Predictions of a model fitted to DFT for real and hypothetical materials (not calculations):

With ML-r²SCAN, we obtain for orthorhombic ZnSi2O5 (space group Cmme) a static dielectric constant ε0 of 4.64.

With ML-HSE06, we obtain for tetragonal Na4Ta2Be2Ge3O14 (space group I-4) a static dielectric constant ε0 of 12.4.

With ML-r²SCAN, we obtain for orthorhombic CsTaS2F2 (space group Amm2) a static dielectric constant ε0 of 9.5.

Calculations on tetragonal ordered BaZr0.875Ti0.125O3 (space group P4mm) with ML-r²SCAN yield a static dielectric constant ε0 of 63.7.

With ML-r²SCAN, we obtain for monoclinic ScAu3O6 (space group C2/m) a static dielectric constant ε0 of 12.0.

With ML-r²SCAN and r²SCAN+rVV10, we obtain for orthorhombic ordered Cd0.25Zn0.75S (space group Amm2) a static dielectric constant ε0 of 8.6.

Calculations on triclinic TlTaO4 (space group P-1) with ML-r²SCAN yield a static dielectric constant ε0 of 28.5.

Calculations on tetragonal AgPrSe2 (space group I-42d) with ML-r²SCAN yield a static dielectric constant ε0 of 15.9.

With ML-r²SCAN+U, with HSE06's ε∞, we obtain for rhombohedral Sr3Mg3Ni2PbO10 (space group R-3c) a static dielectric constant ε0 of 13.6.

With ML-HSE06, we obtain for monoclinic CaZn8Cu14Sn7S30 (space group P2_1/c) a static dielectric constant ε0 of 10.5.

Calculations on tetragonal BaGeN2 (space group I-42d) with ML-r²SCAN yield a static dielectric constant ε0 of 18.1.

Calculations on tetragonal BaLiSi4O10 (space group P4/ncc) with ML-r²SCAN+U and HSE06 yield a static dielectric constant ε0 of 5.95.

With ML-r²SCAN, we obtain for orthorhombic PbPoO3 (space group Pna2_1) a static dielectric constant ε0 of 30.9.

Calculations on tetragonal Li2CaSiSe4 (space group I-42m) with ML-r²SCAN yield a static dielectric constant ε0 of 12.4.

With ML-r²SCAN, we obtain for trigonal Li2Er2HfS6 (space group P-31m) a static dielectric constant ε0 of 19.8.

With ML-r²SCAN, we obtain for Ba2Ti7O16 (space group R-3) a static dielectric constant ε0 of 78.

With ML-r²SCAN+U+rVV10 and HSE06, we obtain for triclinic MnGaV2O8 (space group P-1) a static dielectric constant ε0 of 16.9.

With ML-r²SCAN, we obtain for orthorhombic BaCaBiSbO6 (space group P222) a static dielectric constant ε0 of 26.4.

With ML-r²SCAN and r²SCAN+rVV10, we obtain for tetragonal La5GaTe8 (space group I-4) a static dielectric constant ε0 of 32.5.

With ML-PBEsol+U, we obtain for orthorhombic SrMnPF (space group Pbcn) a static dielectric constant ε0 of 13.3.

With ML-r²SCAN, with HSE06's ε∞, we obtain for orthorhombic Gd3GaO6 (space group Ima2) a static dielectric constant ε0 of 14.3.

Calculations on orthorhombic KBeScTe3 (space group Cmcm) with ML-r²SCAN and r²SCAN+rVV10 yield a static dielectric constant ε0 of 14.0.

Calculations on monoclinic SrSnV2O8 (space group C2/m) with ML-r²SCAN yield a static dielectric constant ε0 of 9.9.

With ML-r²SCAN and HSE06, we obtain for tetragonal Ca3Gd6Sc4Ga2O21 (space group P4_2/mnm) a static dielectric constant ε0 of 21.8.

Calculations on Ca4AsF5 (space group C2/m) with ML-r²SCANh yield a static dielectric constant ε0 of 10.9.

With ML-r²SCAN+U and HSE06, we obtain for cubic Eu2FeH6 (space group Fm-3m) a static dielectric constant ε0 of 10.6.

With ML-r²SCAN, we obtain for tetragonal VMn2O4 (space group I-42m) a static dielectric constant ε0 of 10.3.

Calculations on tetragonal MgAu2SnS4 (space group P-42m) with ML-r²SCAN yield a static dielectric constant ε0 of 9.9.

Calculations on tetragonal LiSr2ReO6 (space group I4/m) with ML-r²SCAN yield a static dielectric constant ε0 of 22.4.

With ML-r²SCAN, we obtain for triclinic Sr4Nd2Zr6S6O15 (space group P-1) a static dielectric constant ε0 of 15.8.

With ML-r²SCAN and r²SCAN+rVV10, we obtain for tetragonal ordered Mg0.5Zn0.5CaTe2 (space group P4/m) a static dielectric constant ε0 of 13.2.

Calculations on rhombohedral Ga4SnSe8 (space group R3m) with ML-HSEsol yield a static dielectric constant ε0 of 13.6.